A fitted model's guesses (not calculations).

Task: estimate the ML-DFT (r2SCAN) result for La₄PtRhC₁₀N₁₀ (space group Cmcm).
Answer: bulk-to-shear modulus ratio 2.97

Q: What does ML-DFT (r2SCAN) give for BaCdF₄ (space group Pnma)?
A: The bulk-to-shear modulus ratio is 2.69.

Q: What does ML-DFT (r2SCAN) give for Fe₂₀Al₃Si₆ (space group Fm3̄m)?
A: The bulk-to-shear modulus ratio is 3.11.

Q: What does ML-DFT (r2SCAN) give for MnZn₂Al (space group P4/mmm)?
A: The bulk-to-shear modulus ratio is 1.52.